Values estimated by a neural network for real and hypothetical materials (not first-principles results)

Calculations on Pb3Sb8O15 (C2/c) with ML-r2SCAN with spin–orbit coupling yield a conduction-band spin splitting of 0.0 meV. With ML-r2SCAN with spin–orbit coupling, we obtain for BiCuSe3 (Pnma) a conduction-band spin splitting of 0.0 meV. Calculations on ScBTeO6 (P-31c) with ML-r2SCAN with spin–orbit coupling yield a conduction-band spin splitting of 0.0 meV. With ML-r2SCAN with spin–orbit coupling, we obtain for yttrium metaborate (YB3O6) (C2/c) a conduction-band spin splitting of 0.0 meV. Calculations on TlNaCaF6 (P4_2nm) with ML-r2SCAN with spin–orbit coupling yield a conduction-band spin splitting of 0.0 meV. Calculations on AgCaSbTe3 (P2_1/m) with ML-r2SCAN with spin–orbit coupling yield a conduction-band spin splitting of 0.0 meV. With ML-r2SCAN with spin–orbit coupling, we obtain for NaLiCa2Ge2H2O8 (P6_3/m) a conduction-band spin splitting of 0.0 meV. With ML-r2SCAN with spin–orbit coupling, we obtain for strontium pyroniobate (Sr2Nb2O7) (C2/m) a conduction-band spin splitting of 0.0 meV. With ML-r2SCAN with spin–orbit coupling, we obtain for SrSi2O5 (C2) a conduction-band spin splitting of 0.0 meV. With ML-r2SCAN with spin–orbit coupling, we obtain for Ca3MgIn2S8 (P1) a conduction-band spin splitting of 0.1 meV. With ML-r2SCAN with spin–orbit coupling, we obtain for BaTeSe2 (Imm2) a conduction-band spin splitting of 80.7 meV. With ML-r2SCAN with spin–orbit coupling, we obtain for YGaF6 (C2/m) a conduction-band spin splitting of 0.0 meV. Calculations on C9H24Al2N2 (P-6) with ML-r2SCAN with spin–orbit coupling yield a conduction-band spin splitting of 0.0 meV. Calculations on RbLi2Al2(BO3)3 (P2/c) with ML-r2SCAN with spin–orbit coupling yield a conduction-band spin splitting of 0.0 meV. Calculations on Fr3Cs3Al2Cd3H18 (Cmcm) with ML-r2SCAN with spin–orbit coupling yield a conduction-band spin splitting of 0.0 meV. Calculations on C16H18B2O (P-1) with ML-r2SCAN with spin–orbit coupling yield a conduction-band spin splitting of 0.0 meV.